The ML-estimated band gap of MgAlGaS4 (room temperature) is 3.6 eV.
Moreover, CuCr0.8Sn1.2S4 has an ML-estimated total thermal conductivity of 4.7 W m⁻¹ K⁻¹.
Quick answer: indium(III) arsenate (InAsO4) has a room-temperature ML-estimated Young's modulus of 110 GPa.
Quick answer: Ti0.6Sc0.4O1.9259 has a room-temperature ML-estimated second-order elastic constant C33 of 380 GPa.
Slide 4: CeZrSb [I4/mmm] at a glance
ML-estimated lattice constant a: 4.40 ångströms
If I recall correctly, In2AgSe4 has an ML-estimated band gap of 0.18 electronvolts.
Ho2SiZnP2As2 possesses an ML-estimated bandgap of 1.12 eV.
Nominal ML-estimated band gap of Na0.1K0.9AsSe2: 1.87 electron volts